Calculated results with some random noise added

formula	symmetry	system	method	remark	result
alpha-GaN	-	nearest-neighbor pair of P in place of one N atom and a Mn atom occupying a Ga site	approximate HSE06	-	binding energy (positive if they attract) (Mn_Ga(0) + P_N(0) → Mn_Ga–P_N(0)) 0.82 eV
HfO2	Pca21	C at an O site next to C in place of one O atom	approximate HSE06	the host may rearrange around C_O–C_O(+8); C_O–C_O(+8) may not be converged; the host may rearrange around C_O(+4); a level of C_O–C_O may be missing	association energy for C_O(+4) + C_O(+4) → C_O–C_O(+8) -1.44 eV
α-Al2O3	R-3c	complex of a Si_Al substitution and the oxygen vacancy	approximate HSE06	Si_Al–v_O can rearrange into a lower defect; some electrons of Si_Al(-2) may be the host's own	binding energy (positive if they attract) (Si_Al(-2) + v_O(0) → Si_Al–v_O(-2)) 2.38 eV
3C-SiC	F-43m	N at a site normally held by C as a nearest neighbour of one P atom in place of a host Si atom	approximate HSE06	-	binding energy associated with N_C(+1) + P_Si(+1) → N_C–P_Si(+2) -1.06 eV
beta-Ga2O3	C2/m	complex of Cl in place of one O atom and Si replacing a Ga atom	approximate HSE06	-	binding energy for all-neutral constituents -1.2 eV
α-quartz SiO2	-	substitutional magnesium on the silicon sublattice next to sulfur at an oxygen site	approximate HSE06	the host may rearrange around Mg_Si(0)	binding energy (positive if they attract) (Mg_Si(0) + S_O(0) → Mg_Si–S_O(0)) 4.21 eV